## VAlO₄ in No. 141
ML-r2SCAN+U results
electron band mass: 2.55 m₀